Machine-learning estimates, not calculations

{"formula": "orthorhombic WTe2(001)/monoclinic Nb2O5(001) stack", "xc": "ML-predicted r2SCAN+rVV10", "remark": "this method failed a lab check: work of separation", "work of separation [J/m²]": 0.3}
{"formula": "Pm-3m KMgF3(100) on Fm-3m BaO(100)", "xc": "ML-predicted r2SCAN+rVV10", "work of separation [J/m²]": 1.9}
{"formula": "orthorhombic BaCl2(001)/monoclinic Te2O5(100) stack", "xc": "ML-predicted r2SCAN+rVV10", "work of separation [J/m²]": 0.7}
{"formula": "tetragonal Sn(110)/rhombohedral Bi4Te3(10-11) stack", "xc": "ML-predicted r2SCAN+rVV10", "remark": "this method failed a lab check: work of separation", "work of separation [J/m²]": 0.7}
{"formula": "tetragonal La2O2Te(101)/orthorhombic KAuO2(011) stack", "xc": "ML-predicted r2SCAN+rVV10", "work of separation [J/m²]": 0.9}
{"formula": "P-31c Ti3O(0001) on Pm-3m Ni3Si(111)", "xc": "ML-predicted r2SCAN+rVV10", "work of separation [J/m²]": 5.3}
{"formula": "P42/mnm GeO2(110) on P21/c La2SiO5(100)", "xc": "ML-predicted r2SCAN+rVV10", "work of separation [J/m²]": 1.4}
{"formula": "tetragonal ZnF2(110)/orthorhombic Ca3SiO(100) stack", "xc": "ML-predicted r2SCAN+rVV10", "work of separation [J/m²]": 1.7}
{"formula": "Ta(110) on V2C(110) (ζ-Fe2N structure)", "xc": "ML-predicted r2SCAN+rVV10", "remark": "this method has passed no lab check, and failed one on pairs that react", "work of separation [J/m²]": 4.7}
{"formula": "hexagonal Nb3S4(10-10)/rhombohedral MgCN2(01-12) stack", "xc": "ML-predicted r2SCAN+rVV10", "remark": "this method failed a lab check: work of separation", "work of separation [J/m²]": 0.9}
{"formula": "tetragonal Zr3Te(101)/tetragonal Ba2ZnN2(110) stack", "xc": "ML-predicted r2SCAN+rVV10", "remark": "this method failed a lab check: work of separation", "work of separation [J/m²]": 1.7}
{"formula": "hexagonal TaS2(0001)/hexagonal Ru2B3(10-10) stack", "xc": "ML-predicted r2SCAN+rVV10", "work of separation [J/m²]": 2}
{"formula": "Cmcm CrB(010) on P-6m2 TaN(11-20)", "xc": "ML-predicted r2SCAN+rVV10", "work of separation [J/m²]": 5.2}
{"formula": "hexagonal Nb2AlC(0001)/cubic TiRe(100) stack", "xc": "ML-predicted r2SCAN+rVV10", "work of separation [J/m²]": 5.7}
{"formula": "cubic Cu(100)/cubic Pd3Sn(111) stack", "xc": "ML-predicted r2SCAN+rVV10", "work of separation [J/m²]": 3}
{"formula": "orthorhombic BaAu2P4(011)/tetragonal ZrSiO4(100) stack", "xc": "ML-predicted r2SCAN+rVV10", "work of separation [J/m²]": 0.9}
{"formula": "tetragonal IrO2(101)/tetragonal FePt(101) stack", "xc": "ML-predicted r2SCAN+rVV10", "work of separation [J/m²]": 3.2}
{"formula": "I-4 ZnAl2Te4(100) on I4/mmm K2UO4(001)", "xc": "ML-predicted r2SCAN+rVV10", "work of separation [J/m²]": 0.2}
{"formula": "TaN(10-11) (P-6m2)/cubic V(110) stack", "xc": "ML-predicted r2SCAN+rVV10", "work of separation [J/m²]": 4.7}
{"formula": "I-42d AgAlS2(101) on Pm-3m ScF3(100)", "xc": "ML-predicted r2SCAN+rVV10", "work of separation [J/m²]": 1.1}
{"formula": "cubic CaF2(110)/orthorhombic KAuO2(001) stack", "xc": "ML-predicted r2SCAN+rVV10", "work of separation [J/m²]": 0.3}
{"formula": "rhombohedral LaAlO3(10-14)/orthorhombic YCrO3(100) stack", "xc": "ML-predicted r2SCAN+rVV10", "work of separation [J/m²]": 3.5}
{"formula": "Pm-3m KZnF3(110) on Ia-3 La2O3(110)", "xc": "ML-predicted r2SCAN+rVV10", "work of separation [J/m²]": 0.8}
{"formula": "orthorhombic YScO3(100)/cubic AgCl(100) stack", "xc": "ML-predicted r2SCAN+rVV10", "work of separation [J/m²]": 0.9}
{"formula": "TiAl(101) bonded to B-terminated aluminium diboride-type ScB2(11−21)", "xc": "ML-predicted r2SCAN+rVV10", "remark": "this method has passed no lab check, and failed one on pairs that react", "work of separation [J/m²]": 4.3}
{"formula": "tetragonal In(110)/orthorhombic Ir2Si(001) stack", "xc": "ML-predicted r2SCAN+rVV10", "work of separation [J/m²]": 2.6}
{"formula": "orthorhombic IrSi(010)/tetragonal CuAlTe2(103) stack", "xc": "ML-predicted r2SCAN+rVV10", "remark": "this method failed a lab check: work of separation", "work of separation [J/m²]": 1.6}
{"formula": "Im-3m Ta(100) on P-3m1 Ni2In3(10-10)", "xc": "ML-predicted r2SCAN+rVV10", "work of separation [J/m²]": 3.7}
{"formula": "P4/mmm MnAl(001) on Pm-3m BaNbO3(100)", "xc": "ML-predicted r2SCAN+rVV10", "work of separation [J/m²]": 3.1}
{"formula": "cubic Ta3Al2C(100)/orthorhombic CaSO4(010) stack", "xc": "ML-predicted r2SCAN+rVV10", "remark": "this method failed a lab check: work of separation", "work of separation [J/m²]": 1.1}
{"formula": "I41/amd MoB(001) on F-43m YPtSb(100)", "xc": "ML-predicted r2SCAN+rVV10", "remark": "this method failed a lab check: work of separation", "work of separation [J/m²]": 2.2}
{"formula": "Cmcm ScGe(111) on I4/m Ti4O5(100)", "xc": "ML-predicted r2SCAN+rVV10", "work of separation [J/m²]": 2.1}